Estimates from a network trained on simulations

ML-r2SCAN+rVV10 with HSE06 band edges run on Cd2ZnSe3 (Imm2), N on Se's site (remark: further charges may be stable) finished: ε(−/0) − E_v = 0.1 eV
ML-DFT (r2SCAN) run on YTaO4 (C2/c) finished: ε_s = 19
ML-DFT (r2SCAN) run on Mg3NbIr4 (P4/mmm) finished: predicted bandgap = 0.0 eV
ML-DFT (r2SCAN) run on NaLi4Mg4Be6Al5Te20 (I-4) finished: bulk modulus K = 39 GPa
ML-DFT (r2SCAN) run on Ca4Si23 (Pm-3n) finished: plasma frequency = 2.4 eV
ML-DFT (r2SCAN) run on glassy (ZrO2)0.61(SiO2)0.16(HfO2)0.13(TiO2)0.1 (remark: a learned potential made the glass) finished: DC dielectric constant = 19
ML-r2SCAN+rVV10 with HSE06 band edges run on cubic TmAu(110) on top of tetragonal Bi2O2Se(103) (remark: this method failed a lab check; 4f levels left out) finished: barrier height Φ_Bn = -0.6 eV
ML-r2SCAN+U run on AcZnPuO6 (P312) (remark: without LO-TO splitting) finished: ω_max(Γ) = 689 cm-1